Surrogate-model predictions

crystal & symmetry & system & functional & energy barrier for diffusion (excluding formation) [eV] \\
\hline
SnO2 & P42/mnm & +2 state of diffusing Cr interstitials, rutile & estimated HSE06 & 0.94 \\